ML-DFT-r2SCAN predicts that La2LiIr4As3 in P-4m2 has a reflectance (dip in reflectance) of 44.7 %. ML-DFT-r2SCAN gives Ba3Pt2Bi4 in C2/m a reflectance (dip in reflectance) of 40.0 %. ML-DFT-r2SCAN predicts that CaMgAu2Al in I-4m2 has a reflectance (dip in reflectance) of 53.6 %. ML-DFT-r2SCAN gives Ca2Pd2Zn3 in C2/m a reflectance (dip in reflectance) of 41.4 %. ML-DFT-r2SCAN gives ScFZn17 in P63/mcm a reflectance (dip in reflectance) of 66.8 %. ML-DFT-r2SCAN predicts that Ca4Sc12Al6Pd3 in P2/m has a reflectance (dip in reflectance) of 43.4 %. ML-DFT-r2SCAN gives Ca5Ga2Bi in I4/mcm a reflectance (dip in reflectance) of 40.9 %. ML-DFT-r2SCAN predicts that Ti4CuInP2 in P-6m2 has a reflectance (dip in reflectance) of 45.5 %. ML-r²SCAN+rVV10 predicts that Sr2RhTe in R3m has a reflectance (dip in reflectance) of 26.2 %. ML-DFT-r2SCAN predicts that RbZn3Cl9 in P6/mmm has a reflectance (dip in reflectance) of 3.9 %. ML-DFT-r2SCAN predicts that Ti2Rh4Pd2B in I4/mmm has a reflectance (dip in reflectance) of 58.8 %. ML-DFT-r2SCAN gives ordered Y2Sn0.125Ge0.875Se0.75S0.25 in Pmm2 a reflectance (dip in reflectance) of 32.6 %.